# A fitted model's guesses for real and hypothetical materials

When amorphous Al68Ti24Hf8 oxide is calculated with ML-r²SCAN with HSE06's shift (remark: a learned potential made the glass; this method failed a lab check), the predicted optical band gap Eg from the Tauc plot is 4.4 eV. We ran ML-HSE06 with spin–orbit coupling on the SiGe (Ge content 93.75%)–Al0.75Ga0.25As0.875Sb0.125 heterointerface, pseudomorphic on Si0.75Ge0.25(001) (remark: this method failed a lab check) and found that its VBO (Si0.0625Ge0.9375 relative to Al0.75Ga0.25As0.875Sb0.125) is 0.7 eV. We ran ML-r2SCAN on Mg dissolved in Cu at 600 K and found that its ΔG_seg at grain boundaries is -0.5 eV. When the (10-1) surface of CaCuMg (space group C2/m) is calculated with ML-RPBE, the E_ads(O) from RPBE is -2.0 eV.